These calculated values have been blurred a little, so none is exact

1. AlN (space group P63mc), Ge substituting Al and migrating via a Al vacancy in charge state -2, wurtzite: approximate r2SCAN migration barrier (within the (0 0 1) plane) 2.97 eV
2. quartz-type GeO2, first-neighbour pair formed by N at a site normally held by O and substitutional N on the O site: approximate HSE06 neutral binding energy 1.01 eV
3. GaSb (space group F-43m), vacancy-mediated Ca diffusion, zinc-blende, on Ga's site, paired with a vacancy of Ga, charge -4: approximate r2SCAN (remark: The guest and the vacancy have formal charges of one sign, so they may repel, and be kept together only by the definition) hopping barrier for long-range diffusion (in all three dimensions) 2.08 eV
4. 3C-GaP, Mg on Ga's site next to a vacancy of P: approximate HSE06 (remark: v_P can rearrange into a lower defect) charge-conserving binding energy for Mg_Ga(-1) + v_P(+3) → Mg_Ga–v_P(+2) 1.05 eV
5. zinc-blende GaAs, Ga-on-As substitution with Cu occupying one Ga site as its nearest neighbour: approximate HSE06 (remark: Cu_Ga–Ga_As can rearrange into a lower defect) binding energy of the complex formed via Cu_Ga(-1) + Ga_As(+1) → Cu_Ga–Ga_As(0) 1.57 eV
6. bixbyite Y2O3, Hf on Y's site next to N on O's site: approximate HSE06 binding energy (positive if they attract) (Hf_Y(+1) + N_O(0) → Hf_Y–N_O(+1)) 0.22 eV
7. 3C-SiC, Al on Si's site next to a vacancy of Si: approximate HSE06 (remark: Al_Si–v_Si(0) can rearrange into a lower defect; Al_Si–v_Si can rearrange into a lower defect; Al_Si(0) may not be converged; v_Si can rearrange into a lower defect) energy released by the reaction Al_Si(0) + v_Si(0) → Al_Si–v_Si(0) 0.03 eV
8. CaF2 (space group Fm-3m), Cr in interstitial configuration in the +3 charge state, fluorite-type, unpaired electrons: 3: approximate r2SCAN diffusion barrier (in all three dimensions) 1.9 eV
9. Ta (space group Im-3m), C in interstitial configuration, bcc: approximate r2SCAN activation energy for migration (in all three dimensions) 1.66 eV
10. HfZrO4 (space group Pc), H interstitial with the C_O substitutional defect as its nearest neighbour, an ordered alloy: approximate HSE06 (+1/-1) level measured from the valence band maximum 2.81 eV
11. wurtzite GaN, As in place of one N atom next to a H interstitial: approximate HSE06 energy released by the reaction As_N(0) + H_i(+1) → As_N–H_i(+1) 0.17 eV
12. TiO2 (space group I41/amd), vacancy-mediated Mg diffusion, anatase, on Ti's site, paired with a vacancy of Ti, charge -6: approximate r2SCAN (remark: The guest and the vacancy have formal charges of one sign, so they may repel, and be kept together only by the definition) long-range migration barrier (along [0 1 0]) 2.03 eV
13. beta-Si3N4, B in place of one Si atom paired with Hf substituting for Si: approximate HSE06 (remark: some electrons of B_Si–Hf_Si(-2) may be the host's own; some electrons of B_Si–Hf_Si(-3) may be the host's own) -2/-3 level relative to the VBM 5.5 eV
14. bixbyite In2O3, single Zr atom replacing In directly beside one Sn atom in place of a host In atom: approximate HSE06 binding energy (positive if they attract) (Fermi level at the conduction band's bottom) -0.47 eV
15. alpha-quartz SiO2, Zr_Si-V_Si complex: approximate HSE06 (remark: Zr_Si–v_Si can rearrange into a lower defect) binding energy of the neutral pair 2.63 eV
16. wurtzite ZnO (space group P63mc), nearest-neighbor pair of In in place of one Zn atom and In at a Zn site: approximate HSE06 binding energy evaluated at mid-gap -0.61 eV
17. 2H-WSe2 (space group P63/mmc), Mo_W-N_Se complex: approximate HSE06 0/-1 thermodynamic level (from VBM) -0.22 eV
18. Mo (space group Im-3m), Ru migration by the vacancy mechanism, bcc, on Mo's site, paired with a vacancy of Mo: approximate r2SCAN migration barrier (in all three dimensions) 1.11 eV
19. zinc-blende ZnSe, V_Zn vacancy beside lithium replacing a zinc atom: approximate HSE06 (remark: Li_Zn–v_Zn can rearrange into a lower defect) transition level below conduction band (-2/-3) 0.93 eV
20. zinc-blende CdTe (space group F-43m), V_Cd-H_i complex: approximate HSE06 binding energy (Fermi level at the valence band's top) 0.71 eV
21. β-Ga2O3, interstitial Li atom paired with Zn occupying one Ga site at nearest-neighbour distance: approximate HSE06 binding energy with pair and constituents neutral 3.92 eV
22. germanium, S atom occupying a Ge site: approximate HSE06 location of ε(+1/0) above the valence band edge -0.02 eV
23. InGaZnO4 (space group P2/m), Li_Zn-Si_Ga complex, an ordered alloy: approximate HSE06 binding energy (positive if they attract) (Li_Zn(0) + Si_Ga(+1) → Li_Zn–Si_Ga(+1)) 0.26 eV
24. alpha-Al2O3 (space group R-3c), N in place of one O atom next to substitutional Y on the Al sublattice: approximate HSE06 complex binding energy, N_O(+1) + Y_Al(0) → N_O–Y_Al(+1) 0.51 eV